Machine-learning estimates, not calculations

Task: estimate the estimated HSE06 result for the Li_i defect as a nearest neighbour of the Cu interstitial in monoclinic HfO2 in P21/c.
Answer: E_B (neutral) 1.39 eV